Neural-network predictions for materials that may not exist

With ML-HSE06, we obtain for Bi₇Ta₃O₁₈ in P1, No. 1 an ε∞ of 5.32.
With ML-HSE06, we obtain for Ca₂(BO₃)Cl in P3₂, No. 145 an ε∞ of 2.77.
Calculations on C₄H₄Li₂O₆ in C222₁, No. 20 with ML-HSE06 yield an ε∞ of 2.33.
Calculations on GeI2F10 in P21/c with ML-HSE06 yield an ε∞ of 2.40.
Calculations on TcAsO₃ in P2₁/c, No. 14 with ML-HSE06 yield an ε∞ of 5.74.
With ML-HSEsol, we obtain for Ba₃AlP₃ in P2₁/c, No. 14 an ε∞ of 7.44.
Calculations on Sr4Ca2Ti3O12 in P1 with ML-r2SCAN yield an ε∞ of 4.61.
With ML-HSE06, we obtain for K₆PdPt₂Cl₁₈ in P1, No. 1 an ε∞ of 3.36.
Calculations on LiPr₂SbO₆ in P2₁/c, No. 14 with ML-HSE06 yield an ε∞ of 3.82.
Calculations on Mg₄Ni₂RuO₈ in Pmmn, No. 59 with ML-HSE06 yield an ε∞ of 4.12.
With ML-r2SCAN, we obtain for ZnInAlO₄ in Cmcm, No. 63 an ε∞ of 3.69.
With ML-HSE06, we obtain for Ba₂GeF₈ in C2/m, No. 12 an ε∞ of 2.13.
Calculations on double perovskite Ho₂NiMnO₆ with ML-HSE06 yield an ε∞ of 5.31.
Calculations on Ba₃MgTa₂O₉ in P3̄m1, No. 164 with ML-r2SCAN yield an ion-clamped dielectric constant (r²SCAN) of 4.23.
Calculations on AlBiSe₃ in P3̄1m, No. 162 with ML-HSE06 yield an ε∞ of 9.3.
Calculations on Sr₂Zr₃O₈ in P31c, No. 159 with ML-r2SCANh yield an ε∞ of 3.59.